Machine-learning estimates, not calculations

[ML-HSE06] zinc-blende InP, complex of substitutional Ga on the P sublattice and a H interstitial (remark: shallow levels aren't counted): ε(+2/+1) − E_V = 0.07 eV
[estimated HSE06] bulk hexagonal BN, 1NN complex of an empty N lattice site with the W-on-B substitution (remark: shallow levels aren't counted): (-1/-2) level measured from the valence band maximum = 5.33 eV
[ML-estimated HSE06] Si-I, Y_Si substitutional defect with Sb at a site normally held by Si as its nearest neighbour (remark: shallow levels aren't counted): (+2/+1) level measured from the valence band maximum = 0.08 eV
[ML-HSE06] HfO2 [Pca21], B_Hf-Si_O complex (remark: shallow levels aren't counted): -3/-5 thermodynamic level (from VBM) = 5.93 eV